* Be(0001) on LaInO3(001) (orthorhombic perovskite structure): ML-r²SCAN+rVV10 (remark: this method failed a lab check) work of separation 2.0 J/m²